Formula, Theory, Remark, Result
In0.5625Ga0.4375As/MgSe0.75Te0.25 on In0.75Al0.25As(001), ML-HSE06+SOC, this method failed a lab check, VBM of In0.5625Ga0.4375As relative to MgSe0.75Te0.25 1.20 eV
junction between In0.25Ga0.75Sb and In0.375Al0.625As0.5625Sb0.4375 grown on InP(001), ML-HSE06+SOC, this method failed a lab check, VBM of In0.25Ga0.75Sb relative to In0.375Al0.625As0.5625Sb0.4375 0.77 eV
junction between CdS0.3125Se0.625Te0.0625 and Zn0.5Cd0.5Se grown on GaSb(001), ML-HSE06+SOC, this method failed a lab check, VBM of CdS0.3125Se0.625Te0.0625 relative to Zn0.5Cd0.5Se -0.11 eV
junction between In0.5625Al0.4375As and In0.9375Al0.0625P grown on InP(001), ML-HSE06+SOC, this method failed a lab check, VBM of In0.5625Al0.4375As relative to In0.9375Al0.0625P 0.24 eV
junction between In0.625Ga0.375As and Hg0.125Mg0.875S grown on GaAs(001), ML-HSE06+SOC, this method failed a lab check, VBM of In0.625Ga0.375As relative to Hg0.125Mg0.875S 2.21 eV
junction between In0.25Al0.125Ga0.625N and In0.125Al0.5625Ga0.3125N grown on GaN(0001), ML-HSE06+SOC, this method failed a lab check, VBM of In0.25Al0.125Ga0.625N relative to In0.125Al0.5625Ga0.3125N 0.40 eV
junction between gallium arsenide and Al0.6875Ga0.3125As0.6875Sb0.3125 grown on In0.125Ga0.875As(001), ML-HSE06+SOC, this method failed a lab check, VBM of GaAs relative to Al0.6875Ga0.3125As0.6875Sb0.3125 -0.09 eV
GaAs0.25Sb0.75/InAs0.4375P0.5625 on GaAs(110), ML-HSE06+SOC, this method failed a lab check, VBM of GaAs0.25Sb0.75 relative to InAs0.4375P0.5625 0.83 eV
junction between In0.1875Al0.8125As0.5625P0.4375 and AlP0.6875Sb0.3125 grown on GaAs(001), ML-HSE06+SOC, this method failed a lab check, VBM of In0.1875Al0.8125As0.5625P0.4375 relative to AlP0.6875Sb0.3125 -0.48 eV
junction between In0.625Al0.375P and AlAs0.625Sb0.375 grown on GaAs(001), ML-HSE06+SOC, this method failed a lab check, VBM of In0.625Al0.375P relative to AlAs0.625Sb0.375 -0.79 eV
junction between In0.8125Al0.1875As and Hg0.125Zn0.3125Mg0.5625Se grown on InAs0.4375P0.5625(110), ML-HSE06+SOC, this method failed a lab check, VBM of In0.8125Al0.1875As relative to Hg0.125Zn0.3125Mg0.5625Se 1.13 eV
junction between aluminum arsenide and Si0.625Ge0.375 grown on In0.25Ga0.75As(110), ML-HSE06+SOC, this method failed a lab check, VBM of AlAs relative to Si0.625Ge0.375 -0.79 eV